According to ML-HSE06 + SOC, the InAlAs (In fraction 0.375)/GaSb interface, pseudomorphic on InP(001) (remark: this method failed a lab check) has an electron barrier from the first layer into the second of 0.22 eV.
At the ML-DFT (r2SCAN) level, Ti3Si2Ba3 [#71] shows a shear modulus of 16.6 GPa.
According to ML-DFT (r2SCAN), the (01-12) surface of Ce2CuRh3 [R-3m] has a surface energy of 1.36 J/m2.
At the ML-DFT (PBEsol) level, a (11-22) slab of Th7O [#194] shows a work function of 3.35 eV.
At the ML-r2SCAN+rVV10 level, LaOF(101) (P4/nmm) grown on In4Te3(010) (Pnnm) (remark: this method failed a lab check) shows a work of separation of 0.36 J/m².
At the ML-DFT (r2SCAN) level, a (111) slab of MnRu2Te [#225] shows a surface energy of 1.30 J/m2.
According to ML-DFT (PBEsol), the neutral V_Ir defect in SiSnIrPt [#164] (Ir-rich limit) has a formation energy of 1.66 eV.
At the ML-r2SCAN+rVV10 level, a (211) slab of BiGa3Te2 [#139] shows a surface energy of 0.46 J/m2.
According to ML-r2SCAN, quasi-harmonic to first order, Cu15PtGa4 [#123] has a mean linear thermal expansion at 300 K by r2SCAN of 15.7 10⁻⁶/K.
According to ML-RPBE, a (001) slab of ScMgRuPd [#99] has an adsorption energy of O by RPBE of -1.29 eV.
According to ML-DFT (r2SCAN), Zr2TaGa2 [#127] has a shear modulus of 86 GPa.
At the ML-r2SCAN+rVV10 level, a neutral Te vacancy in Ca2Sr6LaAsTe8 [P3m1] (Te-rich) shows a formation energy of 4.44 eV.
At the ML-r2SCAN with HSE06 band edges level, the N_Si defect in Ca2Mg2GeSi [#99] (at the chemical potential limit most favorable to the defect) (remark: further charges may be stable) shows a formation energy with Fermi level in mid gap of 1.94 eV.
According to ML-r2SCAN+rVV10, Pd and Te on each other's sites in Pd3Te4 [P63/m] (charge: 0) has an energy to exchange two nearby atoms of 2.26 eV.
At the ML-DFT (r2SCAN) level, a (011) slab of BiGaO3 [#14] shows a surface energy of 0.58 J/m2.
At the ML-DFT (r2SCAN) level, AgPd3O6 [#65] shows a shear modulus of 56 GPa.